formula, symmetry, system, functional, median free path of the heat carriers [nm]
LiAuGa2O4, P-3m1, at 300 K, ML-r2SCAN, 45
ScBa4Tc3O12, P63mc, at 300 K, ML-r2SCAN, 37